an ML model of a dielectric-dependent hybrid + spin-orbit coupling gives the interface of Ba$_{0.5}$Ca$_{0.5}$Hf$_{0.25}$Ti$_{0.75}$O$_{3}$ with CaHfO$_{3}$ on SrTiO$_{3}$(001) (remark: this method failed a lab check) an electron barrier from Ba$_{0.5}$Ca$_{0.5}$Hf$_{0.25}$Ti$_{0.75}$O$_{3}$ into CaHfO$_{3}$ of 2.73 eV.